Estimates for ideal, clean interfaces

compound  method  remark  result
Cs (110) [Im-3m]/GaN (110) [F-43m]  ML-predicted r2SCAN+rVV10  this method failed a lab check: work of separation  separation work 0.9 J m⁻²
La(111) on Sn-ended Ti2SnC(0001) (211 MAX structure)  ML-predicted r2SCAN+rVV10  this method has passed no lab check, and failed one on pairs that react  ideal work of separation (W_sep) 2.7 J m⁻²
P63mc Ru7B3(10-10) on Fm-3m Rb2TeCl6(100)  ML-predicted r2SCAN+rVV10  this method failed a lab check: work of separation  separation work 0.6 J m⁻²
Pm-3m YMg(111) on Pm-3m SrTiO3(110)  ML-predicted r2SCAN+rVV10  this method failed a lab check: work of separation  separation work 1.7 J m⁻²
YSb (100) [Fm-3m]/CuAu3 (100) [Pm-3m]  ML-predicted r2SCAN+rVV10  -  separation work 1.9 J m⁻²
Al3Sc (111) in contact with B-terminated MoB2 (0001)  ML-predicted r2SCAN+rVV10  this method has passed no lab check, and failed one on pairs that react  ideal work of separation (W_sep) 3 J m⁻²
TiC (100) [Fm-3m]/TiAlN2 (110) [P4/mmm] [rock salt (100)]  ML-predicted r2SCAN+rVV10  -  separation work 4 J m⁻²
MoB (001) [I41/amd]/Dy (0001) [P63/mmc]  ML-predicted r2SCAN+rVV10  -  separation work 3.7 J m⁻²